Surrogate-model predictions

NaInS2(10-14) covered by KLuS2(10-11) was studied in ML-r²SCAN+rVV10, where its work of separation equals 0.43 J/m².
Within ML-r²SCAN+rVV10, SiO2(100) (I-42d) covered by Au(100) (remark: this method failed a lab check: work of separation) is found to have a work of separation of 1.4 J/m².
Th3N4(0001) covered by AlP(111)A was studied in ML-r²SCAN+rVV10, where its work of separation equals 1.93 J/m².
Within ML-r²SCAN+rVV10, PbClF(001) covered by YNiSb(100) is found to have a work of separation of 0.65 J/m².
Within ML-r²SCAN+rVV10, Co2MnSi(111) covered by ZrAl3(001) is found to have a work of separation of 4.01 J/m².
Within ML-r²SCAN+rVV10, Pnma Ni3B(001) on Pm-3m Po(100) is found to have a work of separation of 2.03 J/m².
Pm-3m HoRh(111) on I4/mmm In(001) was studied in ML-r²SCAN+rVV10, where its work of separation equals 2.66 J/m².
Os(0001) on ZrSi(210) (FeB structure) was studied in ML-r²SCAN+rVV10 (remark: this method has passed no lab check, and failed one on pairs that react), where its work of separation equals 3.94 J/m².
Within ML-r²SCAN+rVV10, BaGeO3(001) covered by CoGa(110) (remark: this method failed a lab check: work of separation) is found to have a work of separation of 0.57 J/m².
CaNb2O4(100) covered by Ge(110) was studied in ML-r²SCAN+rVV10, where its work of separation equals 1.34 J/m².
K2HgO2(001) covered by TbMg(100) was studied in ML-r²SCAN+rVV10 (remark: this method failed a lab check: work of separation), where its work of separation equals 2.14 J/m².
Rb2PtC2(10-10) covered by Ir2Si(001) was studied in ML-r²SCAN+rVV10 (remark: this method failed a lab check: work of separation), where its work of separation equals 0.68 J/m².
Im-3m W(111) on Pm-3m BaMoO3(110) was studied in ML-r²SCAN+rVV10, where its work of separation equals 2.37 J/m².
Within ML-r²SCAN+rVV10, Mo2N(101) covered by Pt(111) is found to have a work of separation of 5.63 J/m².
Within ML-r²SCAN+rVV10, NbRh3(100) covered by cubic NbN(100) is found to have a work of separation of 3.36 J/m².
Pm-3m RuAl(110) on I-42m NiSi3P4(102) was studied in ML-r²SCAN+rVV10 (remark: this method failed a lab check: work of separation), where its work of separation equals 3.24 J/m².